Estimates from a network trained on simulations for real and hypothetical materials:

an InₓAl₁₋ₓN (x = 0.3125)/ZnO heterostructure, coherently strained to (0001)-oriented GaN was studied in ML-HSE06+SOC (remark: this method failed a lab check), where its VBO (In₀.₃₁₂₅Al₀.₆₈₇₅N − ZnO) equals -0.10 eV.

Within ML-r2SCAN, with HSE06's ε∞, orthorhombic Cd₃VCa₃PO₁₂ (space group Cmc2₁, #36) is found to have a static dielectric constant ε_0 of 10.9.